# Learned estimates of DFT results

| crystal | symmetry | method | ionisation energy [eV] |
|---|---|---|---|
| Ba2Pb(AsO4)2(10-10) | #166 | ML-DFT-r2SCAN | 5.90 |